Estimates for ideal, clean interfaces

ML-estimated r2SCAN+rVV10 run on I4/mmm In(001) on Fm-3m PaAs(100) finished: interfacial work of separation = 1.12 J m-2
ML-estimated r2SCAN+rVV10 run on B2 VTc (110) on top of cubic Fe₃O₄ (110) finished: interfacial work of separation = 3.67 J m-2
ML-estimated r2SCAN+rVV10 run on hexagonal La₁₀Si₈O₃ (101̄0) on top of L10 NbIr (100) finished: interfacial work of separation = 3.49 J m-2
ML-estimated r2SCAN+rVV10 run on α-Al (110) on top of hcp Tl (101̄1) finished: interfacial work of separation = 1.08 J m-2
ML-estimated r2SCAN+rVV10 run on cubic InSb (111)A on top of hexagonal BN (0001) finished: interfacial work of separation = 0.32 J m-2
ML-estimated r2SCAN+rVV10 run on P4/mmm TiAl(001) on P-4m2 Si3Ge(210) [diamond structure (310)] (remark: this method failed a lab check: work of separation) finished: interfacial work of separation = 3.81 J m-2
ML-estimated r2SCAN+rVV10 run on Fm-3m Yb(100) on Fm-3m Co2MnSi(110) finished: interfacial work of separation = 2.62 J m-2
ML-estimated r2SCAN+rVV10 run on cubic InAs (111)A on top of cubic AlSb (111)A finished: interfacial work of separation = 1.51 J m-2
ML-estimated r2SCAN+rVV10 run on tetragonal Hf₃Ge₂ (100) on top of orthorhombic IrSi (011) finished: interfacial work of separation = 3.51 J m-2
ML-estimated r2SCAN+rVV10 run on rhombohedral Bi₄Se₃ (0001) on top of trigonal PtSe₂ (0001) finished: interfacial work of separation = 0.39 J m-2
ML-estimated r2SCAN+rVV10 run on orthorhombic AlGaN₂ (010) [wurtzite (10-10)] on top of trigonal ThCu₂P₂ (101̄1) finished: interfacial work of separation = 1.16 J m-2
ML-estimated r2SCAN+rVV10 run on Pmmn Ag3Sn(001) on Pnnm CuSe2(101) finished: interfacial work of separation = 0.89 J m-2
ML-estimated r2SCAN+rVV10 run on cubic BaF₂ (111) on top of rhombohedral ZnTiO₃ (0001) finished: interfacial work of separation = 0.69 J m-2
ML-estimated r2SCAN+rVV10 run on bcc Nb (100) on top of hexagonal YCu₅ (0001) finished: interfacial work of separation = 3.33 J m-2
ML-estimated r2SCAN+rVV10 run on orthorhombic Ag₅SbS₄ (010) on top of rhombohedral RbTmS₂ (101̄4) finished: interfacial work of separation = 0.58 J m-2
ML-estimated r2SCAN+rVV10 run on cubic YZn (110) on top of γ-Li₃PO₄ (100) (remark: this method failed a lab check: work of separation) finished: interfacial work of separation = 1.23 J m-2